According to ML-r²SCAN, a dilute Sc dopant in Zr in P63/mmc has a solution enthalpy referenced to the pure solute element of -0.02 eV.

At the ML-r2SCAN+rVV10 level, INTh in P4/nmm shows a predicted band gap of 3.15 eV.

At the ML model of a dielectric-dependent hybrid with spin–orbit coupling level, a β-Al0.25In0.25Ga1.5O3/β-Ga0.75Al1.25O3 heterostructure (substrate: β-Ga2O3(−201)) (remark: this method failed a lab check) shows a valence band offset of β-Al0.25In0.25Ga1.5O3 with respect to β-Al1.25Ga0.75O3 of 0.40 eV.

At the ML-r²SCAN level, Ag3Sc2Tl in Pmma shows a plasma frequency of 3.39 eV.

At the ML-r²SCAN level, nickel containing dissolved antimony at 900 kelvin shows a grain boundary segregation free energy of -0.72 eV.

According to ML-r²SCAN, SnWO4 in P21/c has a hole effective mass mh* of 2.16 m_0.

According to ML-r²SCAN, the (1 1 0) surface of ordered Sn0.5Si0.5F3 in Fm-3m has an ionization potential of 8.27 eV.

According to ML-r2SCAN+rVV10, GeILa in P-3m1 has a bulk elastic modulus of 26.8 GPa.

According to ML-r2SCAN+rVV10, In2Te5 in Cc has a predicted band gap of 1.08 eV.

At the ML model of a learned potential level, a-Si–Sb–Te–Se (30 at.% Si, 5 at.% Sb, 37 at.% Te and 28 at.% Se) shows a volumetric mass density of 3.90 g/cm3.

According to ML-r2SCAN+rVV10, YYbSe3 in Cmcm has a ΔEf of -2.04 eV per atom.

At the ML-r²SCAN level, Ge2LiN5Si2 in Pna21 shows a ΔEf of -0.76 eV per atom.

At the ML-r2SCAN+U level, F6GaMnTl in P312 shows a ΔEf of -2.73 eV per atom.

At the ML-r2SCAN with HSE06 band edges level, La on the Ca site in baghdadite (Ca3O9Si2Zr) (remark: further charges may be stable) shows a (1+/0) defect level above the top of the valence band of 5.39 eV.

At the ML-HSE06 level, Si on the Ga site in chalcopyrite In0.5Ga0.5As (remark: further charges may be stable) shows a (1+/0) defect level above the top of the valence band of 0.85 eV.

According to ML-r2SCAN+rVV10, CdHgTe2 in C2/c has a hole effective mass mh* of 0.63 m_0.

According to ML-r2SCAN+rVV10 with HSE06 band edges, monolayer SnS2 on W(110) (remark: this method failed a lab check) has a Schottky barrier Φn of 0.97 eV.

According to ML-r2SCAN+rVV10, ordered Sn0.5Ge0.5S2 in I-4 has a ΔEf of -0.39 eV per atom.

At the ML-r²SCAN level, SiGe(001) covered by MgGa2 shows a specific interfacial energy of 0.66 J/m^2.

According to ML-r2SCAN+U, Ca6NpO12 in R-3 has a predicted band gap of 1.52 eV.

At the ML-r2SCAN+rVV10 level, Ga4N5Y in Pmn21 (temperature: 300) shows a directionally averaged lattice thermal conductivity κl at 300 K for a monoisotopic composition (Peierls–Boltzmann equation, r2SCAN) of 29.6 W m⁻¹ K⁻¹.

According to ML-HSE06, TiH2Po in R3m has a predicted band gap of 0.16 eV.

According to ML-DD-RSH-CAM, Tb on the Sr site in BrFSr in P1 (remark: further charges may be stable; 4f levels left out) has a (0/1-) defect level above the top of the valence band of 7.61 eV.

According to ML-r2SCAN+rVV10, amorphous silicon calcium germanium oxide (Ca/(Si+Ca+Ge) = 0.09, Ge/(Si+Ca+Ge) = 0.09) (remark: a learned potential made the glass) has a per-atom formation energy of -2.88 eV per atom.

At the ML-r2SCAN+rVV10 level, a-Sn–As–S (32 at.% Sn, 9 at.% As and 59 at.% S) (remark: a learned potential made the glass) shows a per-atom formation energy of -0.27 eV per atom.

According to ML-r2SCAN with HSE06 band edges, a S-site vacancy in Lu4S12Zr3 in P-1 (in the growth that favours it most) (remark: further charges may be stable) has a defect formation energy E^f for a mid-gap Fermi level of 1.22 eV.

At the ML-r2SCAN with HSE06's shift level, a-ZrSrHfOx (Zr:Sr:Hf = 70:22:8) (remark: a learned potential made the glass; this method failed a lab check) shows a predicted Eg (Tauc) of 5.25 eV.

At the ML-r2SCAN+rVV10 with HSE06 band edges level, cubic ScAl3(110) on top of monoclinic ScTaO4(010), coincidence cell 3 (remark: this method failed a lab check) shows a Schottky barrier Φn of 0.89 eV.

At the ML-r2SCAN+rVV10 level, a-SiN (atomic ratio Si:N = 51:49, 2.821 g/cc) (remark: a learned potential made the glass) shows a per-atom formation energy of -0.84 eV per atom.

According to ML-HSE06, CN2Ti3 in C2/c has a predicted band gap of 0.00 eV.

At the ML-r²SCAN level, Ni(OH)2·H2O in P1 shows a shear modulus G of 26.3 GPa.

At the ML-HSE06 with spin–orbit coupling level, a CdTe/CdS0.125Se0.25Te0.625 heterostructure (substrate: CdTe(110)) (remark: this method failed a lab check) shows a conduction band offset of CdS0.125Se0.25Te0.625 with respect to CdTe of -0.47 eV.